Estimates from a network trained on simulations for real and hypothetical materials

We ran ML-r²SCAN on Ta13W6Pb (I4/mmm) and found that its solar absorptance α_s (opaque) is 39.7 %.
When tetragonal Ni5AgSn4 (P4/mmm) is calculated with ML-r²SCAN, the solar absorptance α_s (opaque) is 39.6 %.
When tetragonal Y2MnLiN (P4/mmm) is calculated with ML-r²SCAN, the solar absorptance α_s (opaque) is 53.4 %.
When hexagonal Ca4AlSnC2 (P-6m2) is calculated with ML-r²SCAN, the solar absorptance α_s (opaque) is 49.5 %.